# Neural-network predictions for possibly hypothetical materials (not calculations)

According to ML-r2SCAN+rVV10 with HSE06 band edges, I4/mmm K2MgH4(001) on Pnma Sb2Se3(100) has a valence offset (film less substrate) of 0.44 eV. According to ML-r2SCAN+rVV10 with HSE06 band edges, P4/nmm ThOTe(001) on Pm-3m BaSnO3(110) has a valence offset (film less substrate) of 2.48 eV. According to ML-r2SCAN+rVV10 with HSE06 band edges, rhombohedral BaSiF6 (10-10) on top of rhombohedral MgTiO3 (01-12) has a valence offset (film less substrate) of -3.00 eV. According to ML-r2SCAN+rVV10 with HSE06 band edges, Fm-3m PbS(100) on P-43m Ga3TaSe4(100) has a valence offset (film less substrate) of 0.62 eV. At the ML-r2SCAN+rVV10 with HSE06 band edges level, P63/mmc TlInS2(0001) on P-43m Cu3NbS4(110), fit 2 shows a valence offset (film less substrate) of 0.65 eV. According to ML-r2SCAN+rVV10 with HSE06 band edges, hexagonal GaN (11-20) on top of cubic BP (110) has a valence offset (film less substrate) of -1.78 eV. At the ML-r2SCAN+rVV10 with HSE06 band edges level, cubic SrO (100) on top of hexagonal MgTe (10-10) shows a valence offset (film less substrate) of -1.31 eV. At the ML-r2SCAN+rVV10 with HSE06 band edges level, cubic LaAlO3 (110) on top of cubic Ge (100), fit 2 shows a valence offset (film less substrate) of -4.03 eV. According to ML-r2SCAN+rVV10 with HSE06 band edges, cubic IrP3 (100) on top of tetragonal GeO2 (100) has a valence offset (film less substrate) of 3.95 eV. At the ML-r2SCAN+rVV10 with HSE06 band edges level, P63/mmc BN(0001) on P-3m1 MgCl2(0001) shows a valence offset (film less substrate) of 2.36 eV. At the ML-r2SCAN+rVV10 with HSE06 band edges level, hexagonal AgCoO2 (0001) on top of rhombohedral SbI3 (0001) shows a valence offset (film less substrate) of 0.71 eV. According to ML-r2SCAN+rVV10 with HSE06 band edges, Cmce BaB2Se6(001) on C2/c LaNbO4(010) has a valence offset (film less substrate) of 2.10 eV. At the ML-r2SCAN+rVV10 with HSE06 band edges level, R-3m KLaTe2(11-20) on Fm-3m Rb2O(110) shows a valence offset (film less substrate) of 0.39 eV. At the ML-r2SCAN+rVV10 with HSE06 band edges level, cubic ZnS (100) on top of tetragonal CaMoO4 (101), fit 4 shows a valence offset (film less substrate) of 2.51 eV. At the ML-r2SCAN+rVV10 with HSE06 band edges level, rhombohedral RbSmO2 (10-14) on top of rhombohedral B (11-20) (remark: 4f levels left out) shows a valence offset (film less substrate) of -3.52 eV. According to ML-r2SCAN+rVV10 with HSE06 band edges, hexagonal AlN (10-10) on top of cubic C (110), fit 2 has a valence offset (film less substrate) of -1.44 eV.